monoclinic K₂Na₄F₁₅ (space group C2/c) | ML-r²SCAN | valence-band hole effective mass 17.6 m_e
a-Hf₅₅Si₂₀Al₁₃As₁₂ | ML-r²SCAN (remark: a learned potential made the glass) | total dielectric constant (electronic + ionic) 17.4